Surrogate-model predictions

compound	space group	case	theory	result
zirconium silicate	I4$_1$/amd, tetragonal	(Ca$_{\mathrm{Si}}$–P$_{\mathrm{Si}}$) defect complex	ML-estimated DFT-HSE06	complex binding energy (Ca$_{\mathrm{Si}}^{0}$ + P$_{\mathrm{Si}}^{+1}$ → (Ca$_{\mathrm{Si}}$–P$_{\mathrm{Si}}$)$^{+1}$, > 0 is attractive) 0.48 eV
α-tin monoxide	-	(F$_{\mathrm{O}}$–S$_{\mathrm{O}}$) defect complex	ML-predicted DFT-HSE06	complex binding energy (F$_{\mathrm{O}}^{+1}$ + S$_{\mathrm{O}}^{0}$ → (F$_{\mathrm{O}}$–S$_{\mathrm{O}}$)$^{+1}$, > 0 is attractive) 0.07 eV
4H-silicon carbide	P6$_3$mc, hexagonal	(B$_{\mathrm{Si}}$–Cd$_{\mathrm{C}}$) defect complex	estimated DFT-HSE06	complex binding energy (B$_{\mathrm{Si}}^{-1}$ + Cd$_{\mathrm{C}}^{-1}$ → (B$_{\mathrm{Si}}$–Cd$_{\mathrm{C}}$)$^{-2}$, > 0 is attractive) 0.81 eV
wurtzite ZnO	P63mc	Hf on Zn's site next to interstitial Na	estimated DFT-HSE06	complex binding energy (Hf$_{\mathrm{Zn}}^{+2}$ + Na$_{\mathrm{i}}^{+1}$ → (Hf$_{\mathrm{Zn}}$–Na$_{\mathrm{i}}$)$^{+3}$, > 0 is attractive) -0.97 eV